orthorhombic Bi2Pb3In2 (Pnnm, #58) by ML-r2SCAN+rVV10 -> cohesive energy Ec 2.7 eV per atom
Ca3H2F4 (C2) by ML-r2SCAN+rVV10 -> cohesive energy Ec 4.7 eV per atom